bilayer InSBr by ML-r²SCAN+rVV10 (remark: this method failed a lab check) → ideal work of separation 0.20 J m-2
TaI2Br2 (2L) by ML-r²SCAN+rVV10 (remark: this method failed a lab check) → ideal work of separation 0.21 J m-2